Estimated by a model fitted to DFT

## monoclinic hafnium(IV) oxide, complex formed by a substitutional Be impurity at the Hf site and a substitutional La impurity at the Hf site (Be_{Hf}–La_{Hf})
ML-DFT-HSE06 results
pairing energy for neutral pair from neutral constituents (positive if bound): 1.95 eV

## gallium mononitride (GaN), complex formed by a substitutional As impurity at the Ga site and a substitutional Zn impurity at the Ga site (As_{Ga}–Zn_{Ga})
ML-estimated DFT-HSE06 results
pairing energy for As_{Ga}^0 + Zn_{Ga}^- → (As_{Ga}–Zn_{Ga})^- (positive if bound): 0.17 eV

## argutite (germanium(IV) oxide), complex formed by a substitutional As impurity at the Ge site and a substitutional Y impurity at the Ge site (As_{Ge}–Y_{Ge})
estimated DFT-HSE06 results
pairing energy for As_{Ge}^+ + Y_{Ge}^0 → (As_{Ge}–Y_{Ge})^+ (positive if bound): 0.42 eV

## cubic carbon (C) in Fd-3m, complex formed by a substitutional N atom and a substitutional O atom (N_{C}–O_{C})
ML-predicted DFT-HSE06 results
pairing energy for N_{C}^+ + O_{C}^0 → (N_{C}–O_{C})^+ (positive if bound): 2.51 eV

## 4H-carborundum in P63mc, complex formed by Li at an interstitial site and O at an interstitial site (Li_{i}–O_{i})
ML-estimated DFT-HSE06 results
pairing energy for Li_{i}^+ + O_{i}^2- → (Li_{i}–O_{i})^- (positive if bound): 1.77 eV

## gallium monoarsenide (GaAs), complex formed by a substitutional C impurity at the As site and F at an interstitial site (C_{As}–F_{i})
ML-predicted DFT-HSE06 results
pairing energy for C_{As}^- + F_{i}^+ → (C_{As}–F_{i})^0 (positive if bound): 0.81 eV

## alpha-quartz silicon(IV) oxide, complex formed by a substitutional Sn impurity at the Si site and a Si vacancy (Sn_{Si}–V_{Si})
ML-predicted DFT-HSE06 results
pairing energy for Sn_{Si}^0 + V_{Si}^4- → (Sn_{Si}–V_{Si})^4- (positive if bound): 1.31 eV

## BN in F-43m, W on B's site next to Y on B's site
ML-DFT-HSE06 results
pairing energy for W_{B}^- + Y_{B}^0 → (W_{B}–Y_{B})^- (positive if bound): 0.83 eV

## monoclinic hafnium zirconate (HfZrO4) in Pc, complex formed by a substitutional Ta impurity at the Hf site and Cu at an interstitial site (Ta_{Hf}–Cu_{i}), ordered alloy
ML-DFT-HSE06 results
pairing energy for neutral pair from neutral constituents (positive if bound): 0.67 eV

## beta-gallium sesquioxide, complex formed by a substitutional K impurity at the Ga site and a substitutional Na impurity at the Ga site (K_{Ga}–Na_{Ga})
ML-DFT-HSE06 results
pairing energy for K_{Ga}^- + Na_{Ga}^2- → (K_{Ga}–Na_{Ga})^3- (positive if bound): 0.05 eV

## aluminium arsenide (AlAs), complex formed by a substitutional Re impurity at the Al site and a substitutional Sr impurity at the Al site (Re_{Al}–Sr_{Al})
estimated DFT-HSE06 results
pairing energy for Fermi level at the valence band maximum (positive if bound): 0.01 eV

## gallium monophosphide (GaP), complex formed by a substitutional O impurity at the P site and a substitutional Re impurity at the Ga site (O_{P}–Re_{Ga})
ML-estimated DFT-HSE06 results
pairing energy for O_{P}^+ + Re_{Ga}^+ → (O_{P}–Re_{Ga})^2+ (positive if bound): 0.01 eV

## zinc-blende SiGe in F-43m, complex formed by a substitutional In impurity at the Si site and a substitutional P impurity at the Si site (In_{Si}–P_{Si}), ordered alloy
ML-predicted DFT-HSE06 results
pairing energy for neutral pair from neutral constituents (positive if bound): 1.43 eV

## α-aluminum(III) oxide, complex formed by a substitutional Ta impurity at the Al site and an O vacancy (Ta_{Al}–V_{O})
ML-DFT-HSE06 results
pairing energy for neutral pair from neutral constituents (positive if bound): 1.8 eV

## rhombohedral lanthanum aluminium oxide, complex formed by a substitutional Sn impurity at the Al site and Cr at an interstitial site (Sn_{Al}–Cr_{i})
ML-predicted DFT-HSE06 results
pairing energy for Sn_{Al}^0 + Cr_{i}^0 → (Sn_{Al}–Cr_{i})^0 (positive if bound): 0.46 eV

## diamond cubic Si in Fd-3m, Sb on Si's site next to interstitial Fe
ML-estimated DFT-HSE06 results
pairing energy for Sb_{Si}^+ + Fe_{i}^+ → (Sb_{Si}–Fe_{i})^2+ (positive if bound): -0.4 eV

## hexagonal La2O3 in P-3m1, Be on La's site next to Ca on La's site
ML-DFT-HSE06 results
pairing energy for Be_{La}^+ + Ca_{La}^0 → (Be_{La}–Ca_{La})^+ (positive if bound): 0.74 eV

## aluminium nitride (AlN), complex formed by a substitutional C impurity at the N site and a substitutional Na impurity at the Al site (C_{N}–Na_{Al})
ML-estimated DFT-HSE06 results
pairing energy for Fermi level in the middle of the gap (positive if bound): -0.42 eV

## zinc-blende ZnS in F-43m, complex formed by a substitutional P impurity at the Zn site and a S vacancy (P_{Zn}–V_{S})
ML-DFT-HSE06 results
pairing energy for Fermi level at the conduction band minimum (positive if bound): 0.66 eV

## β-Si3N4 in P63/m, Zr on Si's site next to interstitial Be
ML-estimated DFT-HSE06 results
pairing energy for Fermi level at the valence band maximum (positive if bound): 0.49 eV